Surrogate-model predictions for known or invented materials (not calculations)

| compound | space group | case | functional | remark | result |
|---|---|---|---|---|---|
| melt-quenched amorphous Si<sub>0.61</sub>Sc<sub>0.24</sub>Ta<sub>0.15</sub>O<sub>1.496</sub>N<sub>0.306</sub> | - | - | ML-r²SCAN | a learned potential made the glass | predicted band gap including tail states 3.20 eV |
| orthorhombic Cs<sub>2</sub>Am<sub>2</sub>O<sub>5</sub> | No. 74 | - | ML-HSE06 | - | predicted band-gap energy 1.17 eV |
| a-La<sub>82</sub>Ge<sub>18</sub> | - | - | ML-r²SCAN | a learned potential made the glass | energy of formation -0.28 eV per atom |
| orthorhombic Ag<sub>2</sub>SnTeS<sub>2</sub> | No. 44 | neutral Sn monovacancy (V<sub>Sn</sub>), Sn-rich | ML-r2SCAN+rVV10 | - | defect formation energy 2.26 eV |
| rhombohedral LiSr<sub>3</sub>TaO<sub>6</sub> | No. 167 | - | ML-r²SCAN | - | electron band mass 1.23 m₀ |
| Li4Zn3Fe8H18F8 | P1 | - | ML-r2SCAN+U | without LO-TO splitting | highest phonon wavenumber at q = 0 (without LO–TO splitting) 2060 cm^-1 |
| tetragonal SrCa<sub>2</sub>Hf<sub>2</sub>O<sub>7</sub> | No. 139 | - | ML-r²SCAN | - | electron band mass 0.63 m₀ |
| interface between In (101) and InTaO<sub>4</sub> (010) | - | - | ML-r2SCAN+rVV10 with HSE06 band edges | - | n-type barrier height 1.73 eV |
| tetragonal YRu<sub>4</sub>Sn<sub>4</sub> | No. 79 | neutral Ru monovacancy (V<sub>Ru</sub>), Ru-rich | ML-r²SCAN | - | defect formation energy 0.21 eV |
| β-Al0.5Ga1.5O3/β-Al1.25Ga0.75O3 on β-Ga2O3(−201) | - | - | an ML model of a dielectric-dependent hybrid + SOC | this method failed a lab check | VBO (β-Al<sub>0.5</sub>Ga<sub>1.5</sub>O<sub>3</sub> relative to β-Al<sub>1.25</sub>Ga<sub>0.75</sub>O<sub>3</sub>) 0.25 eV |
| Zr2VBi | I4/mcm | (114) surface | an ML model of the study of adsorption in HSE06 (starting from r2SCAN's structures) | - | DFT-HSE06 adsorption energy of atomic oxygen -3.20 eV |
| tetragonal Ti<sub>5</sub>Te<sub>4</sub> (100)/cubic Ge (110), lattice match 2 | - | - | ML-r2SCAN+rVV10 | this method failed a lab check | work of separation 0.76 J m⁻² |
| hexagonal SrAgP (10-14)/tetragonal CdZnTe<sub>2</sub> (112) [zincblende (110)] | - | - | ML-r2SCAN+rVV10 | this method failed a lab check | work of separation 0.84 J m⁻² |
| RbSnIO6 | P6322 | (0001) surface | ML-r²SCAN | - | surface formation energy 0.33 J m⁻² |
| CaAl2Si2O8 | P-1 | O vacancy | ML-DD-RSH-CAM | further charges may be stable | donor level (1+/0) above E<sub>v</sub> 4.94 eV |
| rhombohedral SrCa<sub>2</sub>WO<sub>6</sub> | No. 148 | - | ML-r²SCAN | without LO-TO splitting | highest phonon wavenumber at q = 0 (without LO–TO splitting) 802 cm^-1 |